Surrogate-model predictions

Crystal & Case & Theory & Remark & E(0/1-) - E_VBM [eV] \\
\hline
monoclinic hafnium oxide & Na–Si complex (Na_Hf–Si_Hf) & estimated hybrid DFT (HSE06) & shallow levels aren't counted & 0.9 \\